Estimates from a network trained on simulations for possibly hypothetical materials

We ran ML-r2SCANh on CuTiO3 (R-3) and found that its optical permittivity ε_opt is 5.64. We ran ML-HSE06 hybrid DFT on lanthanum calcium titanium oxide (La2CaTiO6) (Fm-3m, No. 225) and found that its optical permittivity ε_opt is 4.39. We ran ML-HSE06 hybrid DFT on silver selenide (Ag2Se) (I4/m, No. 87) and found that its optical permittivity ε_opt is 6.64. We ran ML-r2SCAN meta-GGA on KTaB2O6 (Pna2_1, No. 33) and found that its optical permittivity ε_opt is 3.03. We ran ML-HSE06 hybrid DFT on NiWO4 (Imma) and found that its optical permittivity ε_opt is 3.98. We ran ML-r2SCAN meta-GGA on ordered CuGaSe0.5S1.5 (C2, No. 5) and found that its ion-clamped dielectric constant (r²SCAN) is 7.90. We ran ML-HSE06 hybrid DFT on YbB4O7 (Pmn21) and found that its optical permittivity ε_opt is 3.13. When Ca7Ti7Zn14GeO37 (P-1, No. 2) is calculated with ML-r2SCAN meta-GGA, the ion-clamped dielectric constant (r²SCAN) is 4.39. We ran ML-r2SCAN+U+rVV10 and HSE06 on Mn2V3Fe2OF23 (P-1) and found that its optical permittivity ε_opt is 2.86. When TbInO3 (P63cm) is calculated with ML-HSE06 hybrid DFT, the optical permittivity ε_opt is 3.87. We ran ML-r2SCAN meta-GGA on Pr2Zr2O7 (Amm2) and found that its ion-clamped dielectric constant (r²SCAN) is 4.47. We ran ML-HSE06 hybrid DFT on Mg2Si5N8 (P-1, No. 2) and found that its optical permittivity ε_opt is 3.87. We ran ML-HSE06 hybrid DFT on barium mercury oxide (BaHgO2) (Pna2_1, No. 33) and found that its optical permittivity ε_opt is 3.79. When NaTmZnPbW2O10 (P2/c) is calculated with ML-r2SCANh, the optical permittivity ε_opt is 4.43. When KNbAsPO7 (P-1) is calculated with ML-HSE06 hybrid DFT, the optical permittivity ε_opt is 3.09. When Dy4MgGe4SO14 (P-1, No. 2) is calculated with ML-r2SCAN and HSE06, the optical permittivity ε_opt is 3.61. We ran ML-r2SCAN+U and HSE06 on yttrium iron palladium oxide (Y2FePdO6) (P2_1/c, No. 14) and found that its optical permittivity ε_opt is 6.34. We ran ML-r2SCAN meta-GGA on iron cobalt oxide (FeCoO3) (P2_1/m, No. 11) and found that its optical permittivity ε_opt is 7.37. When barium gold nitride (BaAuN2) (C2/m, No. 12) is calculated with ML-PBE0, the optical permittivity ε_opt is 5.80. We ran ML-HSEsol on Al4GeTe4 (I-4, No. 82) and found that its optical permittivity ε_opt is 8.2. When RbBF4 (Pmmn) is calculated with ML-r2SCAN meta-GGA, the ion-clamped dielectric constant (r²SCAN) is 1.86. We ran ML-HSE06 hybrid DFT on Zr2Co3O8 (P63mc) and found that its optical permittivity ε_opt is 5.54. We ran ML-HSE06 hybrid DFT on CaB2TiO6 (R3) and found that its optical permittivity ε_opt is 3.51. We ran ML-HSE06 hybrid DFT on Dy2(TeS4)3 (Pbcn, No. 60) and found that its optical permittivity ε_opt is 6.05.